Neural-network predictions for known or invented materials (not calculations):

AlSiBON glass (30.8 at.% Al, 8.4 at.% Si, 3 at.% B, 38.1 at.% O and 19.6 at.% N) by ML-r2SCAN (remark: a learned potential made the glass) -> low-frequency dielectric constant 8
zinc tin tantalum oxide glass (Zn<sub>0.69</sub>Sn<sub>0.22</sub>Ta<sub>0.09</sub>O<sub>1.355</sub>) by ML-r2SCAN (remark: a learned potential made the glass) -> low-frequency dielectric constant 15
Mo-S-Se glass (31 at.% S and 24 at.% Se, balance Mo) by ML-r2SCAN (remark: a learned potential made the glass) -> low-frequency dielectric constant 15
amorphous Sn64Si25As11 oxide by ML-r2SCAN (remark: a learned potential made the glass) -> low-frequency dielectric constant 11
amorphous La51Mo34B15 oxide by ML-r2SCAN (remark: a learned potential made the glass) -> low-frequency dielectric constant 17
SiMgBON glass (22.4 at.% Si, 13.6 at.% Mg, 4 at.% B, 51 at.% O and 9 at.% N) by ML-r2SCAN (remark: a learned potential made the glass) -> low-frequency dielectric constant 6.6
MgHfLaGeON glass (15.2 at.% Mg, 13 at.% Hf, 10.3 at.% La, 6.3 at.% Ge, 27.6 at.% O and 27.6 at.% N) by ML-r2SCAN (remark: a learned potential made the glass) -> low-frequency dielectric constant 19
amorphous Zr63Pb24Nb13 oxide by ML-r2SCAN (remark: a learned potential made the glass) -> low-frequency dielectric constant 24
zirconium tungsten oxide glass (Zr<sub>0.82</sub>W<sub>0.18</sub>O<sub>2.18</sub>) by ML-r2SCAN (remark: a learned potential made the glass) -> low-frequency dielectric constant 21
silicon aluminum zirconium titanium oxide glass (Si<sub>0.39</sub>Al<sub>0.28</sub>Zr<sub>0.24</sub>Ti<sub>0.09</sub>O<sub>1.86</sub>) by ML-r2SCAN (remark: a learned potential made the glass) -> low-frequency dielectric constant 9
HfAlON glass (32.2 at.% Hf, 3.2 at.% Al, 55.6 at.% O and 9 at.% N) by ML-r2SCAN (remark: a learned potential made the glass) -> low-frequency dielectric constant 20
non-crystalline HfO2-Ga2O3-Al2O3 (molar ratio 87.6:9.6:2.8) by ML-r2SCAN (remark: a learned potential made the glass) -> low-frequency dielectric constant 17
amorphous As25Ge25Te27Se23 by ML-r2SCAN (remark: a learned potential made the glass) -> low-frequency dielectric constant 16
niobium silicon oxide glass (Nb<sub>0.76</sub>Si<sub>0.24</sub>O<sub>2.38</sub>) by ML-r2SCAN (remark: a learned potential made the glass) -> low-frequency dielectric constant 16
amorphous Ti49Mg47Si4 oxide by ML-r2SCAN (remark: a learned potential made the glass) -> low-frequency dielectric constant 18
amorphous O76N15Al9 oxynitride with 50% N by ML-r2SCAN (remark: a learned potential made the glass) -> low-frequency dielectric constant 6.4